Within ML-r²SCAN+U, TaMo2O6 (space group P42nm) is found to have a hole effective mass mp* of 2.89 m0. A dilute Sc solute in fcc rhodium was studied in ML-r²SCAN, where its solution energy relative to the elemental solute equals -2.36 eV. Within ML-r²SCAN with HSE06 band edges, V on Be's site in BeS (space group F-43m) (remark: further charges may be stable) is found to have an E(+/0) - E_VBM of 2.26 eV. Within ML-r²SCAN+rVV10, amorphous Al45Zr41Hf14 oxynitride with 21% N (remark: a learned potential made the glass) is found to have a modulus of elasticity in tension of 153 GPa. Within an ML model of a learned potential, amorphous SiO2–Ta2O5 (72.6 mol% SiO2, 27.4 mol% Ta2O5) is found to have a density of 4.20 g cm⁻³. A (210)-oriented surface of SrRh4Se7 (space group Pmn21) was studied in ML-r²SCAN, where its ionization potential (IP) equals 4.89 eV. Within ML-GGA-PBEsol, TlSc5Te4 (space group I4/m) is found to have an intrinsic resistivity at 300 K of 40.3 μΩ·cm. Within ML-HSE06, TeF6 (space group Pnma) is found to have a predicted VBM–CBM gap of 7.04 eV. the interface of Ga0.8125Al0.1875As with Al0.25In0.75P, (001) orientation, at the in-plane lattice constant of InP was studied in ML-HSE06+SOC (remark: this method failed a lab check), where its valence band discontinuity ΔEv (positive if higher in Al0.1875Ga0.8125As) equals 0.57 eV. Sm3NiAl3Ge2 (space group P-62m) was studied in ML-r²SCAN, where its E_form equals -0.76 eV/atom. Within ML-r²SCAN on a learned potential's paths, vacancy-mediated Se self-diffusion in Sc2SnSe (space group P63/mmc) (path: the easiest) is found to have an activation energy for migration of 2.34 eV. Within ML-r²SCAN+rVV10, Cd32IrRu7 (space group Cmc21) is found to have a shear modulus G of 30.3 GPa.